Machine-learning estimates, not calculations

* monoclinic indium gallium zinc oxide [P2/m, No. 10], W_In–F_i pair, alloy with ordered site occupancy: estimated hybrid DFT (HSE06) binding energy (positive if they attract) (between neutral defects) 2.68 eV